Surrogate-model predictions (not simulated directly)

compound; theory; remark; work of separation [J/m²]
CrCd2Se4 (2L); ML-r2SCAN+rVV10; this method failed a lab check; 0.370
TcO3F (2L); ML-r2SCAN+rVV10; this method failed a lab check; 0.277
ZnPSe3 (2L); ML-r2SCAN+rVV10; this method failed a lab check; 0.260
bilayer Ti5P2Te4; ML-r2SCAN+rVV10; this method failed a lab check; 0.379
NbCoTe4 (2L); ML-r2SCAN+rVV10; this method failed a lab check; 0.365
MoCl2 (2L); ML-r2SCAN+rVV10; this method failed a lab check; 0.208
CrPbTe3 (2L); ML-r2SCAN+rVV10; this method failed a lab check; 0.416
Ni2SbTe2 (2L); ML-r2SCAN+rVV10; this method failed a lab check; 0.423
Bi2S2O9 (2L); ML-r2SCAN+rVV10; this method failed a lab check; 0.373
bilayer Ge2SiTe4; ML-r2SCAN+rVV10; this method failed a lab check; 0.327
SbAsO4 (2L); ML-r2SCAN+rVV10; this method failed a lab check; 0.436
bilayer TaTe2; ML-r2SCAN+rVV10; this method failed a lab check; 0.413
InSe (2L); ML-r2SCAN+rVV10; this method failed a lab check; 0.240
Nb2O (2L); ML-r2SCAN+rVV10; this method failed a lab check; 0.473
CaSi2Se6 (2L); ML-r2SCAN+rVV10; this method failed a lab check; 0.256
bilayer Cr3Se4; ML-r2SCAN+rVV10; this method failed a lab check; 0.368
bilayer MgCl2; ML-r2SCAN+rVV10; this method failed a lab check; 0.168
bilayer NiI2 (group 166); ML-r2SCAN+rVV10; this method failed a lab check; 0.228
LuBiTe3 (2L); ML-r2SCAN+rVV10; this method failed a lab check; 0.283
MoO2I2 (2L); ML-r2SCAN+rVV10; this method failed a lab check; 0.256
NbFeO3 (2L); ML-r2SCAN+rVV10; this method failed a lab check; 0.390
FeC2N2S2 (2L); ML-r2SCAN+rVV10; this method failed a lab check; 0.217
NiFeTe2 (2L); ML-r2SCAN+rVV10; this method failed a lab check; 0.382